# Properties predicted by machine learning for known or invented materials (not simulated directly)

crystal & symmetry & case & method & remark & result \\
\hline
Ag₂AuSiSe₄ & I4̄2m & (001) slab & ML-r²SCAN & - & electron work function 5.34 eV \\
Mg2NiRh & P4/mmm & (112) surface & ML-r²SCAN & - & DFT-r2SCAN adsorption energy of atomic oxygen -1.17 eV \\
ZrBi & P6₃/mmc & - & ML-r²SCAN & - & mean linear CTE at room temperature 9.3 10⁻⁶/K \\
cubic BaO (100) on top of trigonal CaMg₂N₂ (0001), fit 2 & - & - & ML-r²SCAN+rVV10 & this method failed a lab check & ideal work of separation (W_sep) 0.69 J m⁻² \\
LaOF & R-3m & interstitial H, in the growth that favours it most & ML-r²SCAN with HSE06 band edges & further charges may be stable & formation energy ΔE_f with the Fermi level at the center of the bandgap 1.19 eV \\
GaLa on an a-ZrO₂ substrate & - & - & ML-r²SCAN & a learned potential made the glass & work per unit area to separate the interface without relaxation 3.25 J m⁻² \\
Al₀.₆₂₅Ga₀.₃₇₅As/Ge₀.₉₃₇₅Si₀.₀₆₂₅, pseudomorphic on Si(001) & - & - & ML-HSE06 + SOC & this method failed a lab check & conduction band offset E_c(Ge₀.₉₃₇₅Si₀.₀₆₂₅) − E_c(Al₀.₆₂₅Ga₀.₃₇₅As) 0.06 eV \\
LiSe & C2/m & - & ML-r²SCAN+rVV10 & - & conduction-band effective mass 0.32 m₀ \\
Tb2PtZn3Al4 & P-4m2 & - & ML-r²SCAN & - & heat of formation -0.63 eV per atom \\
film of CuAl₂ on InP (110) & - & - & ML-r²SCAN & - & areal energy density of the interface 0.72 J m⁻² \\
Li₃Pt₄H₁₂ & Cmmm & - & ML-r²SCAN & - & ħω_p 4.84 eV \\
Si₄GePd₂Au₂ & Cm & - & ML-r²SCAN & - & shear modulus 37.1 GPa \\